compound, space group, method, vibrational free energy at 100 K [meV per atom]
tetragonal La5TiCo2Bi2, "I4/mcm, no. 140", ML-r2SCAN, 9.1
RbScZnS3, Cmcm, ML-r2SCAN+rVV10, 31.0
BiTaO4, C2/c, ML-r2SCAN, 57.6
Sc5Sn3, P63/mcm, ML-r2SCAN, 25.5